Formula & Symmetry & Case & Theory & Remark & Result \\
\hline
Rh(111)/LiYF$_4$(101) interface & - & - & ML-r²SCAN+rVV10 with HSE06 band edges & - & n-type barrier height 4.65 eV \\
hexagonal Zr & P6$_3$/mmc & dilute limit of Ga doping & ML-r2SCAN & - & solution energy referenced to the solute's elemental chemical potential -0.88 eV \\
tetragonal RhPd$_2$Cu & P4/mmm & - & ML-r2SCAN & - & E$_{form}$ 0.02 eV per atom \\
tetragonal ScSi$_3$N$_5$ & I4/m & - & ML-r2SCAN & - & ε(0) 13.0 \\
orthorhombic AlDy$_2$O$_6$Ti & Iba2 & - & ML-r²SCAN+U & 4f levels left out & predicted bandgap energy 1.50 eV \\
amorphous Fe42P43Co15 & - & - & ML-r2SCAN & a learned potential made the glass & dens. 6.37 g/cm^3 \\
(10$\bar{1}$1)-oriented hexagonal Ba$_4$Sr$_2$VGa$_4$Ir$_8$ surface & P$\bar{6}$m2 & - & ML-r2SCAN & - & specific surface energy 0.98 J m⁻² \\
tetragonal Y$_2$ScAu$_3$ & P4/mmm & - & ML-r2SCAN & - & unscreened plasma frequency 5.22 eV \\